ML estimates for possibly hypothetical materials (not calculations).

When LiYbGeO4 (Pnma) is calculated with ML-DFT (r2SCAN), the density of states effective mass for electrons is 18.3 m_0. We ran ML-r2SCAN+rVV10 on Zn₃LaAs₃ (P6₃/mmc) and found that its density of states effective mass for electrons is 1.20 m_0. When ScAg₂YS₄ (P2/m) is calculated with ML-DFT (r2SCAN), the density of states effective mass for electrons is 1.95 m_0. We ran ML-DFT (r2SCAN) on lanthanum trifluoride (LaF₃) (Pnma) and found that its density of states effective mass for electrons is 38 m_0. When C₁₆H₂₃NbO₈ (P1) is calculated with ML-r2SCAN+rVV10, the density of states effective mass for electrons is 16.3 m_0. We ran ML-r2SCAN+rVV10 on C₁₄H₆BiFN₂O₄ (P-1) and found that its density of states effective mass for electrons is 6.0 m_0. When AgNb₂MgO₅F₃ (P-1) is calculated with ML-DFT (r2SCAN), the density of states effective mass for electrons is 5.2 m_0. When double perovskite RuLa₂LiO₆ is calculated with ML-DFT (r2SCAN), the density of states effective mass for electrons is 3.5 m_0. We ran ML-r2SCAN+rVV10 on Cu₂Pb₃O₄Cl₂ (I4/mmm) and found that its density of states effective mass for electrons is 2.11 m_0. When Mg₂Te₃O₈ (P-1) is calculated with ML-DFT (r2SCAN), the density of states effective mass for electrons is 3.3 m_0. When C26H30Mn2N16O6 (P-1) is calculated with ML-r2SCAN+rVV10, the density of states effective mass for electrons is 7.6 m_0. We ran ML-DFT (r2SCAN) on HfFeRuSi (F-43m) and found that its density of states effective mass for electrons is 4.1 m_0.